# Estimates from a network trained on simulations for known or invented materials (not first-principles results)

* BaTiO<sub>3</sub>/Ca<sub>0.5</sub>Pb<sub>0.5</sub>SnO<sub>3</sub> heterojunction, pseudomorphic on Ba<sub>0.5</sub>Ca<sub>0.5</sub>TiO<sub>3</sub>(001): an ML model of a dielectric-dependent hybrid with spin–orbit coupling (remark: this method failed a lab check) barrier height for holes going from BaTiO<sub>3</sub> to Ca<sub>0.5</sub>Pb<sub>0.5</sub>SnO<sub>3</sub> -0.6 eV
* Os(0001) in contact with ruthenium diboride-type RuB<sub>2</sub>(210): ML-r2SCAN+rVV10 (remark: this method failed a lab check) reversible work per unit area to separate the interface into two free surfaces 4.2 J/m^2
* Na<sub>3</sub>CuRu<sub>12</sub>O<sub>32</sub> [P222]: ML-HSE estimated band-gap energy 0.9 eV
* Ga(111)/AgScSe<sub>2</sub>(0001) contact: ML-r2SCAN+rVV10 with HSE06 band edges (remark: this method failed a lab check) Schottky barrier Φ<sub>n</sub> 0.7 eV
* PtSiO4 [P21/c]: ML-r²SCAN optical dielectric constant 6.7
* InSiGaZnO<sub>x</sub> glass (In:Si:Ga:Zn = 68:14:11:7): ML-r2SCAN+rVV10 (remark: a learned potential made the glass) formation energy per atom -2.0 eV atom⁻¹
* NbSn/amorphous HfO<sub>2</sub>: ML-r²SCAN (remark: a learned potential made the glass) unrelaxed W<sub>sep</sub> 0.6 J/m^2
* LaTi<sub>4</sub>Te<sub>4</sub>Se (10-17) surface [R3m]: ML-r2SCAN+rVV10 surface energy 0.9 J/m^2
* Ra<sub>3</sub>Mn<sub>15</sub>Co<sub>3</sub>Se<sub>6</sub>O<sub>34</sub> [Pnma]: ML-r2SCAN+U and HSE06 optical dielectric constant 4.3
* CsUVCl6 [P2]: ML-r2SCAN+U CBM effective mass 14 m_0
* amorphous B<sub>2</sub>Ti<sub>2</sub>O<sub>7</sub>/1L-WSe<sub>2</sub> heterojunction: ML-r2SCAN with hybrid band edges (remark: a learned potential made the glass; this method failed a lab check) conduction-band offset ΔE<sub>c</sub> (B<sub>2</sub>Ti<sub>2</sub>O<sub>7</sub> relative to WSe<sub>2</sub>) 0.1 eV
* Sr<sub>4</sub>Bi<sub>6</sub>Ru<sub>2</sub>O<sub>23</sub> [Imm2]: ML-r2SCAN, quasi-harmonic to first order r²SCAN orientation-averaged coefficient of linear thermal expansion at room temperature 7 ppm/K
* Ru<sub>2</sub>Ir<sub>3</sub> [I4/mmm]: ML-r²SCAN ħω_p 8.9 eV
* Sr4BeSe5 [I-4m2], neutral Be vacancy, Be-rich: ML-r²SCAN formation enthalpy 3.0 eV
* Ga3Co4Ni6Ge3 [R-3m], (01-114) surface: ML-r²SCAN CO adsorption energy (r2SCAN) -2.0 eV
* Mn<sub>2</sub>K<sub>4</sub>Bi<sub>3</sub> [P-1]: ML-r2SCAN+rVV10 heat of formation -0.4 eV atom⁻¹